Properties predicted by machine learning for real and hypothetical materials (not simulated directly)

With ML-r2SCAN meta-GGA, we obtain for a (010)-oriented surface of F3 Ga4 Ge2 H1 O9 (Pc) an ionization potential of 8.25 eV.
With ML-r²SCAN+D4, we obtain for a (11$\bar{2}$0)-oriented surface of N3 O26 Sc3 (R3m) an ionization potential of 6.93 eV.